Estimates from a network trained on simulations for possibly hypothetical materials

Formula  Space group  Theory  Incompressibility [GPa]
Sr₁₆LaY₃Ge₈Ir₄  P4/mmm, #123  ML-DFT (r2SCAN)  39.7
strontium tungstate (SrWO₄)  C2/c, #15  ML-r2SCAN+rVV10  84